Properties predicted by machine learning (not simulated directly):

Calculations on thallium(0001) bonded to orthorhombic perovskite-type sodium tantalate (001) with ML-r2SCAN+rVV10 (remark: this method failed a lab check) yield an equilibrium wetting angle θeq of 94 degrees.

Calculations on monoclinic Cu2CeSr2S5 (C2/m) with ML-HSE06 hybrid DFT yield a predicted direct gap Eg,dir with spin-orbit coupling included of 1.28 eV.

Calculations on monoclinic ordered Ba2.25Sr0.75WN4 (Cm) with ML-r2SCAN shifted to the HSE06 gap yield an optical absorption edge at 10 μm⁻¹ (direct transitions only) of 3.60 eV.

Calculations on rhombohedral RhCuS2 (R-3m) with ML-r2SCAN meta-GGA yield an average ħω_LO of 27.8 meV.